Output of a DFT surrogate for possibly hypothetical materials.

* Th₃Al₆Fe₂Cu₆Pt₆ (I4/mmm, No. 139): ML-PBEsol+SOC bulk resistivity at room temperature 51 micro-ohm cm
* sodium praseodymium bromide NaPrBr₄ (P2/m, No. 10): ML-r2SCAN+rVV10 effective mass of holes 1.86 m_e
* Pbcn AlTaO₄(010) with a Fm3̄m Ag(100) overlayer: ML-r2SCAN+rVV10 with HSE06 band edges (remark: this method failed a lab check) φBn 1.39 eV
* a-ZrO₂ with a crystalline Ir₃Ru metal gate: ML-r2SCAN (remark: a learned potential made the glass) work per unit area to separate the interface without relaxation 1.55 J/m^2
* Bi(0001) bonded to In₂O₃(011̄2) (corundum structure): ML-r2SCAN+rVV10 with HSE06 band edges φBn 0.05 eV
* amorphous Si53Zr26Se21 oxide: ML-r2SCAN+rVV10 (remark: a learned potential made the glass) formation energy -2.77 eV per atom
* Fddd Sc₂S₃(001)/Fm3̄m SrTe(100) heterointerface: ML-r2SCAN+rVV10 with HSE06 band edges valence band discontinuity ΔEv (positive if higher in Sc₂S₃) -0.85 eV
* Ti₃GeO₈ (C222, No. 21), substitutional vanadium impurity at the Ti site: ML-HSE06 (remark: further charges may be stable) ε(0/+) − Ev 1.95 eV
* Ca(001) bonded to YOF(0001) (rhombohedral oxyfluoride type): ML-r2SCAN+rVV10 (remark: this method failed a lab check) interfacial cleavage energy 0.42 J/m^2
* Pb3V on amorphous Al2O3: ML-r2SCAN (remark: a learned potential made the glass) work per unit area to separate the interface without relaxation 0.31 J/m^2
* MgIr₂/AlN(0001̄) Schottky junction: ML-r2SCAN with HSE06 band edges (remark: this method failed a lab check) φBn 2.33 eV
* AlAs₀.₆₂₅P₀.₁₈₇₅Sb₀.₁₈₇₅/Al₀.₆₂₅Ga₀.₃₇₅As₀.₆₈₇₅P₀.₃₁₂₅ heterostructure (substrate: GaAs(001)): ML-HSE06+SOC (remark: this method failed a lab check) conduction band discontinuity ΔEc (positive if higher in Al₀.₆₂₅Ga₀.₃₇₅As₀.₆₈₇₅P₀.₃₁₂₅) 0.14 eV